A fitted model's guesses:

1. Ni$_{2}$In$_{3}$(0001) on a tetragonal ZrO$_{2}$(100) substrate: ML-r2SCAN+rVV10 (remark: this method failed a lab check) work of separation 1.06 J/m2
2. Pd$_{13}$Te$_{3}$(111) on a ZnSnO$_{3}$(11$\bar{2}$0) substrate: ML-r2SCAN+rVV10 (remark: this method failed a lab check) work of separation 1.58 J/m2